At the ML-r²SCAN with HSE06 band edges level, HfRh on GaN(000-1) (remark: this method failed a lab check) shows an electron barrier of 0.75 eV.
According to ML-r²SCAN with HSE06 band edges, Au2Ga on SiGe(001) (remark: this method failed a lab check) has an electron barrier of 0.84 eV.
According to ML-r²SCAN with HSE06 band edges, AuIn2 on Si(001), with segregated Pt (remark: this method failed a lab check) has an electron barrier of 0.66 eV.
At the ML-r²SCAN with HSE06 band edges level, La2Ni3/SiGe(100) (remark: this method failed a lab check) shows an electron barrier of 0.46 eV.
According to ML-r²SCAN with HSE06 band edges, WC/CdZnTe2(001) (remark: this method failed a lab check) has an electron barrier of 0.75 eV.
At the ML-r²SCAN with HSE06 band edges level, LuSi/AlN(0001) (remark: this method failed a lab check) shows an electron barrier of 2.17 eV.
At the ML-r²SCAN with HSE06 band edges level, Ti5Sn3/H-terminated diamond(110) (remark: this method failed a lab check) shows an electron barrier of 4.91 eV.
According to ML-r²SCAN with HSE06 band edges, LaIr2 on CdTe(110) (remark: this method failed a lab check) has an electron barrier of -0.07 eV.
According to ML-r²SCAN with HSE06 band edges, CuAl/AlGaAs2(110) (remark: this method failed a lab check) has an electron barrier of 0.89 eV.
According to ML-r²SCAN with HSE06 band edges, TiZn3/CdTe(001) (remark: this method failed a lab check) has an electron barrier of 0.40 eV.
According to ML-r²SCAN with HSE06 band edges, WB2/diamond(100) (remark: this method failed a lab check) has an electron barrier of 4.58 eV.
At the ML-r²SCAN with HSE06 band edges level, HfGa2/Ge(110) (remark: this method failed a lab check) shows an electron barrier of 0.44 eV.